Every entry in this file is a machine-learned estimate of what the listed functional would return, not a calculated or measured result. Some random noise has been added.

Here the defect-defect binding energy for Te on the O sublattice in the first coordination shell of the Hf_i defect in MgO (remark: all defects neutral) is given by ML-HSE06 as about 1.6 eV.
Going by ML-HSE06, the defect-pair binding energy for Sb substituting for Zr in the first coordination shell of Si occupying one Zr site in ZrO2 (P21/c) (remark: all defects neutral) should be 0.95 eV.
The ML-HSE06 prediction for the binding energy (separated minus paired, all defects neutral) of N at a site normally held by O with one N atom in an interstitial position as its nearest neighbour in crystalline InGaZnO4, with Ga and Zn ordered in rows is 2.77 eV.
With ML-HSE06, the pair binding energy (neutral charge states, negative if unbound) for the B interstitial immediately neighbouring Zn occupying one Y site in Y2O3 (Ia-3) is 5.9 eV.
With ML-HSE06, the pair binding energy for a pair of adjacent defects in wurtzite BeO comprising the Au-on-Be substitution and the O monovacancy (remark: all defects neutral) is about 7.4 eV.
The ML-HSE06 functional places the neutral-pair binding energy (positive when the pair is more stable than its separate neutral parts) for the Pt-on-Si substitution paired with the C interstitial at nearest-neighbour distance in α-quartz SiO2 at 3.8 eV.
As for the Sc adatom in the first coordination shell of a single W atom replacing Te in monolayer MoTe2, the binding energy (drop in energy from two distant neutral defects to one neutral pair) with ML-HSE06 comes out at about 2.0 eV.
The binding energy obtained with ML-HSE06 for N at a site normally held by O paired with S occupying one O site at nearest-neighbour distance in wurtzite ZnO (remark: all defects neutral) is 0.0 eV.
If you need the pair binding strength (energy by which the neutral pair lies below its separate neutral constituents) for a defect pair in zinc-blende InP with the As_P substitutional defect next to the Ru_i defect, ML-HSE06 gives 0.05 eV.
The ML-HSE06 functional places the neutral-state binding energy for a complex of an extra Cl atom between lattice sites and a single F atom replacing N at nearest-neighbour separation in bulk hexagonal BN at 5.8 eV.
